Surrogate-model predictions for real and hypothetical materials:

NdFeNiGe2 (neodymium iron nickel germanide) [#139]; ML-r2SCAN meta-GGA (remark: 4f moments left out); highest magnetic moment on any atom: 2.7 Bohr magnetons
Cs2OsF6 [P-3m1]; ML-r2SCAN meta-GGA; highest magnetic moment on any atom: 1.1 Bohr magnetons